Predictions of a model fitted to DFT for possibly hypothetical materials:

F10 Mo1 Pa1 Ti1 (P21/c, monoclinic) by ML-r2SCAN+U shifted to the HSE06 gap → refractive index at 589 nm 1.6
C10H9ITi2O4 (P21, monoclinic) by ML-r2SCAN+rVV10 shifted to the HSE06 gap → refractive index at 589 nm 2.0
Al2 Bi4 Sr3 (C2/c, monoclinic) by ML-r2SCAN shifted to the HSE06 gap+SOC → refractive index at 589 nm 4.1
O9 V1 Zr4 (P1, triclinic) by an ML model of an independent-particle absorption spectrum (r2SCAN, shifted to HSE06's gap) → refractive index at 589 nm 2.3
As12 Cs1 K3 Si12 (P-1, triclinic) by ML-r2SCAN+rVV10 shifted to the HSE06 gap → refractive index at 589 nm 3.3
BaSr2Ge2O7 (Cmcm) by ML-r2SCAN shifted to the HSE06 gap → refractive index at 589 nm 1.9
Ca2 Cs14 S1 Se8 (Pnma, orthorhombic) by ML-r2SCAN+rVV10 shifted to the HSE06 gap → refractive index at 589 nm 2.0
C6H8CdClO3P (C2/c, monoclinic) by ML-r2SCAN+rVV10 shifted to the HSE06 gap → refractive index at 589 nm 1.8
Cl5 Mg1 Na3 (I4/mcm, tetragonal) by ML-r2SCAN+rVV10 shifted to the HSE06 gap → refractive index at 589 nm 1.6
Au1 F5 Sr1 (P-1, triclinic) by ML-r2SCAN+rVV10 shifted to the HSE06 gap → refractive index at 589 nm 1.6
O10 S1 Se1 Ti2 (C2/c, monoclinic) by ML-r2SCAN shifted to the HSE06 gap → refractive index at 589 nm 2.0
Cl1 Lu1 Se1 (Pmmn, orthorhombic) by ML-r2SCAN+rVV10 shifted to the HSE06 gap → refractive index at 589 nm 2.3
Li12CeMg8U3As6Se18 (C2/m) by ML-r2SCAN shifted to the HSE06 gap → refractive index at 589 nm 2.7
In2ScAlSe6 (P-1) by ML-r2SCAN+rVV10 shifted to the HSE06 gap → refractive index at 589 nm 3.0
C18H18OSi (P21, monoclinic) by ML-r2SCAN+rVV10 shifted to the HSE06 gap → refractive index at 589 nm 1.9
Ba2 Cl2 F6 Mg1 Pt1 (I213, cubic) by ML-r2SCAN shifted to the HSE06 gap → refractive index at 589 nm 1.7
As5 Ga2 Ge1 P1 Te8 (R3, rhombohedral) by ML-r2SCAN+rVV10 shifted to the HSE06 gap → refractive index at 589 nm 5.0
Cs3RbIn4 (R3) by an ML model of an independent-particle absorption spectrum (r2SCAN, shifted to HSE06's gap) → refractive index at 589 nm 3.2
Mg1 O4 Pd1 Zn1 (Imma, orthorhombic) by ML-r2SCAN shifted to the HSE06 gap → refractive index at 589 nm 2.5
C30H28Br2N4O2Pt (P-1) by ML-r2SCAN+rVV10 shifted to the HSE06 gap → refractive index at 589 nm 2.0
N2 Si1 Sr1 (P21/c, monoclinic) by ML-r2SCAN shifted to the HSE06 gap → refractive index at 589 nm 2.1
C8H8BrN3O2S (P-1, triclinic) by ML-r2SCAN+rVV10 shifted to the HSE06 gap → refractive index at 589 nm 1.9
Rb2NaBP2 (C2/m) by ML-r2SCAN+rVV10 shifted to the HSE06 gap → refractive index at 589 nm 2.4
Cs3 F12 K1 Si1 Th1 (R3m, rhombohedral) by ML-r2SCAN shifted to the HSE06 gap → refractive index at 589 nm 1.5